formula & theory & remark & static k value \\
\hline
glassy B31C35H26Si8 (ρ = 1.457 g/cm³) & ML-DFT-r2SCAN & a learned potential made the glass & 6.1 \\
glassy 63SiO2–26.5BaO–10.5La2O3 (mol%) & ML-DFT-r2SCAN & a learned potential made the glass & 11 \\
glassy Y17Te83 & ML-DFT-r2SCAN & a learned potential made the glass & 30 \\
glassy Si22Ge36Se42 & ML-DFT-r2SCAN & a learned potential made the glass & 14 \\
amorphous Ti64Si36 oxide & ML-DFT-r2SCAN & a learned potential made the glass & 13 \\
amorphous Nb89Sc11 oxide & ML-DFT-r2SCAN & a learned potential made the glass & 23 \\
glassy 83HfO2–17Lu2O3 (mol%) & ML-DFT-r2SCAN & a learned potential made the glass & 18 \\
glassy Nb35Sn5Se32Te28 & ML-DFT-r2SCAN & a learned potential made the glass & 21 \\
glassy P0.84Nb0.09Si0.07O1.793N0.448 & ML-DFT-r2SCAN & a learned potential made the glass & 6.4 \\
amorphous Bi37Si28Hf23Ta12 oxide & ML-DFT-r2SCAN & a learned potential made the glass & 16 \\
glassy As22Ge16Sn19Se43 & ML-DFT-r2SCAN & a learned potential made the glass & 23 \\
amorphous Sn68Ga23Zn5In4 oxide & ML-DFT-r2SCAN & a learned potential made the glass & 14 \\
amorphous Ti63Mo32N5 at 2.650 g/cm³ & ML-DFT-r2SCAN & a learned potential made the glass & 18 \\
glassy 29.9Lu2O3–37.7ZnO–32.5HfO2 (mol%) & ML-DFT-r2SCAN & a learned potential made the glass & 16 \\
glassy Si0.74Ba0.26O0.696N0.696 & ML-DFT-r2SCAN & a learned potential made the glass & 10 \\
glassy 80ZnO–10GeO2–6HfO2–4SnO2 (mol%) & ML-DFT-r2SCAN & a learned potential made the glass & 13 \\
glassy 20.5La2O3–39.8HfO2–39.8TiO2 (mol%) & ML-DFT-r2SCAN & a learned potential made the glass & 23 \\
glassy 81.7GeO2–18.3B2O3 (mol%) & ML-DFT-r2SCAN & a learned potential made the glass & 5.0 \\
amorphous Zn69Si18Ga13 oxide & ML-DFT-r2SCAN & a learned potential made the glass & 11 \\
glassy Ge46S45Y9 & ML-DFT-r2SCAN & a learned potential made the glass & 20 \\
amorphous Si63Al37 oxynitride with 49% N & ML-DFT-r2SCAN & a learned potential made the glass & 8 \\
glassy P14Se73Te13 & ML-DFT-r2SCAN & a learned potential made the glass & 13 \\
glassy 38.6WO3–37.4ZnO–17Al2O3–7GeO2 (mol%) & ML-DFT-r2SCAN & a learned potential made the glass & 10 \\
glassy Si36Ge43Te21 & ML-DFT-r2SCAN & a learned potential made the glass & 19 \\
glassy 48.3P2O5–18.3In2O3–21.7SiO2–11.7ZnO (mol%) & ML-DFT-r2SCAN & a learned potential made the glass & 6.5 \\
glassy 80.4SiO2–11.7Nb2O5–7.8MgO (mol%) & ML-DFT-r2SCAN & a learned potential made the glass & 6.0 \\
glassy 85.2P2O5–14.8ZrO2 (mol%) & ML-DFT-r2SCAN & a learned potential made the glass & 5.9 \\
glassy 65ZnO–35TeO2 (mol%) & ML-DFT-r2SCAN & a learned potential made the glass & 15 \\
amorphous Al96Mg4 oxynitride with 39% N & ML-DFT-r2SCAN & a learned potential made the glass & 9 \\
glassy 79.3TeO2–11.7Al2O3–8.9MgO (mol%) & ML-DFT-r2SCAN & a learned potential made the glass & 16 \\
glassy 53.2ZrO2–31.2WO3–15.6In2O3 (mol%) & ML-DFT-r2SCAN & a learned potential made the glass & 18 \\
glassy 41.8In2O3–32.6ZnO–25.5SnO2 (mol%) & ML-DFT-r2SCAN & a learned potential made the glass & 16 \\